Machine-learning estimates, not calculations

crystal  theory  remark  work of separation [J/m²]
rock-salt HoAs(100) on top of monoclinic Bi2In4S9(100)  ML-r²SCAN+rVV10  this method failed a lab check: work of separation  0.58
cubic Nb3Sn(100) on top of hexagonal LiO(11-20)  ML-r²SCAN+rVV10  this method failed a lab check: work of separation  5.99
hexagonal Hf(0001) on top of rhombohedral Bi2Se3(0001)  ML-r²SCAN+rVV10  this method failed a lab check: work of separation  2.63
Pm-3m NdCd(110) on I4/mcm Mo2B(001)  ML-r²SCAN+rVV10  -  3.11
Fm-3m Au(100) on P-3m1 PtTe2(0001)  ML-r²SCAN+rVV10  -  1.2
Fm-3m Cu(100) on Immm CsS(010)  ML-r²SCAN+rVV10  this method failed a lab check: work of separation  0.98
cubic NiAl(110) on top of tetragonal Ir3Si(110)  ML-r²SCAN+rVV10  -  4.6
CuPd(110)/C-ended Ti3AlC(001)  ML-r²SCAN+rVV10  this method has passed no lab check, and failed one on pairs that react  3.42
bcc Nb(111) on top of tetragonal Mo5Si3(101)  ML-r²SCAN+rVV10  -  4.51
tetragonal Pd4Se(100) on top of hexagonal WN(0001)  ML-r²SCAN+rVV10  -  4.98
Sr(111)/Pt-ended PtCoO2(0001)  ML-r²SCAN+rVV10  this method has passed no lab check, and failed one on pairs that react  3.65
cubic LaRu2(111) on top of tetragonal Co2B(110)  ML-r²SCAN+rVV10  -  3.71
hexagonal V2AlC(0001) on top of bcc Na(110)  ML-r²SCAN+rVV10  -  1.56
orthorhombic Ag3Sn(100) on top of rhombohedral CuInO2(01-12)  ML-r²SCAN+rVV10  this method failed a lab check: work of separation  0.96
tetragonal MgH2(101) on top of tetragonal KAgO(110)  ML-r²SCAN+rVV10  -  0.8
L12 ThRh3(111) on top of rhombohedral Bi2GeTe4(0001)  ML-r²SCAN+rVV10  this method failed a lab check: work of separation  1.75